Machine-learning estimates, not calculations

* monoclinic HfO2, F_i defect with a single Ag atom replacing Hf as its nearest neighbour: ML-HSE06 (remark: shallow levels aren't counted) 0/-1 charge-state transition energy above the VBM 0.91 eV
* corundum (Al2O3), substitutional S on the O site and Sc on the Al sublattice on neighbouring sites: ML-estimated HSE06 (remark: shallow levels aren't counted) +5/+4 level relative to the VBM 0.05 eV